# Neural-network predictions (not simulated directly)

When amorphous Mg61Ta23La9Si7 oxide is calculated with ML-r2SCAN meta-GGA (remark: a learned potential made the glass), the formation energy per atom (ΔEf) is -3.01 eV per atom.

When amorphous S48As39Si13 is calculated with ML-r2SCAN+D3 (remark: a learned potential made the glass), the formation energy per atom (ΔEf) is -0.22 eV per atom.

When amorphous Ta2O5-Ga2O3-La2O3 (molar ratio 69:21:10) is calculated with ML-r2SCAN meta-GGA (remark: a learned potential made the glass), the formation energy per atom (ΔEf) is -2.89 eV per atom.

When amorphous Se37Ge24S24Si15 is calculated with ML-r2SCAN+D3 (remark: a learned potential made the glass), the formation energy per atom (ΔEf) is -0.33 eV per atom.

When amorphous Ge52S33Te15 is calculated with ML-r2SCAN+D3 (remark: a learned potential made the glass), the formation energy per atom (ΔEf) is -0.07 eV per atom.

When amorphous Al2O3-SiO2-La2O3 (molar ratio 43.1:46.2:10.8) is calculated with ML-r2SCAN meta-GGA (remark: a learned potential made the glass), the formation energy per atom (ΔEf) is -3.16 eV per atom.

When amorphous SiO2-Al2O3-La2O3 (molar ratio 83.7:13.4:2.9) is calculated with ML-r2SCAN meta-GGA (remark: a learned potential made the glass), the formation energy per atom (ΔEf) is -2.99 eV per atom.

We ran ML-r2SCAN meta-GGA on amorphous Si86Sr14 oxynitride with 28% N (remark: a learned potential made the glass) and found that its formation energy per atom (ΔEf) is -2.38 eV per atom.

We ran ML-r2SCAN+D3 on amorphous Ga55Sb23As22 (remark: a learned potential made the glass) and found that its formation energy per atom (ΔEf) is -0.28 eV per atom.

We ran ML-r2SCAN+D3 on amorphous As63Si5Se32 (remark: a learned potential made the glass) and found that its formation energy per atom (ΔEf) is 0.01 eV per atom.

When amorphous Se61S29As10 is calculated with ML-r2SCAN+D3 (remark: a learned potential made the glass), the formation energy per atom (ΔEf) is 0.06 eV per atom.

We ran ML-r2SCAN meta-GGA on amorphous SiO2-SrO (molar ratio 73:27) (remark: a learned potential made the glass) and found that its formation energy per atom (ΔEf) is -3.03 eV per atom.